These calculated values have been blurred a little, so none is exact

Crystal; Space group; System; Method; Remark; Result
zinc-blende InP; F-43m; Si on In's site next to interstitial H; approximate HSE06 hybrid DFT; -; binding energy (positive if they attract) (between neutral defects) 1.16 eV
diamond cubic Si; Fd-3m; S on Si's site next to Te on Si's site; approximate HSE06 hybrid DFT; -; binding energy (positive if they attract) (S_Si(+1) + Te_Si(+1) → S_Si–Te_Si(+2)) 1.75 eV
monoclinic HZO; Pc; pair made of Si on the Hf site and F on the O site, alloy with ordered site occupancy; approximate HSE06 hybrid DFT; "some electrons of F_O–Si_Hf(-5) may be the host's own; F_O–Si_Hf(-5) may not be converged; some electrons of Si_Hf(-2) may be the host's own"; binding energy (positive if they attract) (F_O(-1) + Si_Hf(-2) + 2 e⁻ → F_O–Si_Hf(-5)) 1.24 eV
monoclinic hafnia; -; pair made of Lu on the Hf site and La on the Hf site; approximate HSE06 hybrid DFT; "the host may rearrange around La_Hf–Lu_Hf(+2); the host may rearrange around La_Hf(+1)"; binding energy (positive if they attract) (La_Hf(+1) + Lu_Hf(+1) → La_Hf–Lu_Hf(+2)) 1.42 eV
zinc selenide; -; pair made of an interstitial H atom and In on the Zn site; approximate HSE06 hybrid DFT; -; binding energy (positive if they attract) (Fermi level at mid-gap) -0.63 eV
wurtzite GaN; P63mc; C on N's site next to interstitial Ga; approximate HSE06 hybrid DFT; -; binding energy (positive if they attract) (C_N(-1) + Ga_i(+1) → C_N–Ga_i(0)) 1.41 eV
corundum (aluminum oxide); -; pair made of an Al vacancy defect and Y on the Al site; approximate HSE06 hybrid DFT; "the host may rearrange around Y_Al–v_Al(+3); Y_Al–v_Al can rearrange into a lower defect; v_Al(+2) can rearrange into a lower defect; the host may rearrange around v_Al(+2); v_Al can rearrange into a lower defect"; binding energy (positive if they attract) (Y_Al(+1) + v_Al(+2) → Y_Al–v_Al(+3)) 0.55 eV
gallium arsenide; -; pair made of Mg on the Ga site and an As-on-Ga antisite; approximate HSE06 hybrid DFT; -; binding energy (positive if they attract) (As_Ga(+1) + Mg_Ga(-1) → As_Ga–Mg_Ga(0)) 0.36 eV
alpha-quartz silica; -; pair made of an interstitial Li atom and Mg on the Si site; approximate HSE06 hybrid DFT; -; binding energy (positive if they attract) (Mg_Si(-1) + Li_i(+1) → Mg_Si–Li_i(0)) 2 eV
MgO; Fm-3m; B on Mg's site next to Ti on Mg's site; approximate HSE06 hybrid DFT; B_Mg–Ti_Mg can rearrange into a lower defect; binding energy (positive if they attract) (B_Mg(-1) + Ti_Mg(0) → B_Mg–Ti_Mg(-1)) 0.8 eV
zinc oxide; -; pair made of In on the Zn site and Cu on the Zn site; approximate HSE06 hybrid DFT; -; binding energy (positive if they attract) (between neutral defects) 0.49 eV
monoclinic zirconium dioxide; P21/c; pair made of Ta on the Zr site and Hf on the Zr site; approximate HSE06 hybrid DFT; -; binding energy (positive if they attract) (Hf_Zr(0) + Ta_Zr(0) → Hf_Zr–Ta_Zr(0)) -0.24 eV
4H-silicon carbide; P63mc; pair made of a C interstitial and Ti on the Si site; approximate HSE06 hybrid DFT; -; binding energy (positive if they attract) (Ti_Si(0) + C_i(-2) → Ti_Si–C_i(-2)) 1.65 eV
monoclinic gallium(III) oxide; -; pair made of a Ga interstitial and Mg on the Ga site; approximate HSE06 hybrid DFT; -; binding energy (positive if they attract) (between neutral defects) 3.96 eV
β-silicon nitride; P63/m; pair made of B on the Si site and Al on the Si site; approximate HSE06 hybrid DFT; -; binding energy (positive if they attract) (Al_Si(-1) + B_Si(0) → Al_Si–B_Si(-1)) 0.19 eV
wurtzite AlN; P63mc; Be on Al's site next to C on N's site; approximate HSE06 hybrid DFT; -; binding energy (positive if they attract) (Be_Al(0) + C_N(0) → Be_Al–C_N(0)) 1.44 eV
cuprite (copper(I) oxide); -; pair made of Zn on the Cu site and Cl on the O site; approximate HSE06 hybrid DFT; -; binding energy (positive if they attract) (Cl_O(+1) + Zn_Cu(0) → Cl_O–Zn_Cu(+1)) 0.59 eV
hafnon (hafnium silicate); -; pair made of an O vacancy defect and Ti on the Hf site; approximate HSE06 hybrid DFT; -; binding energy (positive if they attract) (Ti_Hf(0) + v_O(+2) → Ti_Hf–v_O(+2)) 0.44 eV
cubic calcium fluoride; Fm-3m; pair made of a F vacancy defect and O on the F site; approximate HSE06 hybrid DFT; "the host may rearrange around O_F–v_F(+2); the host may rearrange around O_F(+2)"; binding energy (positive if they attract) (Fermi level at the host's own trapped hole's level) -0.93 eV
cubic boron arsenide; F-43m; pair made of C on the As site and Be on the B site; approximate HSE06 hybrid DFT; -; binding energy (positive if they attract) (Be_B(-1) + C_As(-1) + h⁺ → Be_B–C_As(-1)) 0.39 eV
diamond-cubic Ge; Fd-3m; C on Ge's site next to N on Ge's site; approximate HSE06 hybrid DFT; -; binding energy (positive if they attract) (C_Ge(0) + N_Ge(-1) + 2 e⁻ → C_Ge–N_Ge(-3)) 1.35 eV